Compound & Symmetry & Case & Functional & Remark & Result \\
\hline
MoS2F2 & Cmcm & - & ML-r2SCAN and r2SCAN+rVV10 & - & static dielectric constant 7.0 \\
TaSb3O8 & P-1, no. 2 & - & ML-DFT-PBEsol & - & static dielectric constant 32.9 \\
a-Al0.5Si0.34Sr0.16O0.828N0.508 & - & - & ML-DFT-r2SCAN & a learned potential made the glass & formation energy E_f -2.35 eV/atom \\
RbTlGeSe2S & C2/m, no. 12 & (20-1)-oriented surface, from the bulk band edges & ML-r2SCAN+rVV10 & - & E_vac − E_VBM 4.61 eV \\